{"compound": "hexagonal yttrium disilicide (10-10)/disilicon dinitride oxide (010) stack", "method": "ML-r2SCAN+rVV10 with HSE06 band edges", "remark": "this method failed a lab check", "electron Schottky barrier [eV]": 4.01}
{"compound": "nickel monosilicide (001)/AlInN2(010) [wurtzite (10-10)] stack", "method": "ML-r2SCAN+rVV10 with HSE06 band edges", "remark": "this method failed a lab check", "electron Schottky barrier [eV]": 0.43}
{"compound": "aluminum(110)/gallium germanium telluride (0001) stack", "method": "ML-r2SCAN+rVV10 with HSE06 band edges", "remark": "this method failed a lab check", "electron Schottky barrier [eV]": 0.20}
{"compound": "Fm-3m Au(100) on Fm-3m CaO(100)", "method": "ML-r2SCAN+rVV10 with HSE06 band edges", "remark": "this method failed a lab check", "electron Schottky barrier [eV]": 3.36}
{"compound": "antimony(0001)/lead selenide (100) stack", "method": "ML-r2SCAN+rVV10 with HSE06 band edges", "remark": "this method failed a lab check", "electron Schottky barrier [eV]": -0.06}
{"compound": "zirconium monosulfide (001)/B1 aluminum nitride (100) stack", "method": "ML-r2SCAN+rVV10 with HSE06 band edges", "remark": "this method failed a lab check", "electron Schottky barrier [eV]": 3.71}
{"compound": "LaPd3(100)/indium nitride (10-10) stack", "method": "ML-r2SCAN+rVV10 with HSE06 band edges", "remark": "this method failed a lab check", "electron Schottky barrier [eV]": -0.61}
{"compound": "ytterbium(100)/strontium hydride (001) stack", "method": "ML-r2SCAN+rVV10 with HSE06 band edges", "remark": "this method failed a lab check", "electron Schottky barrier [eV]": 0.76}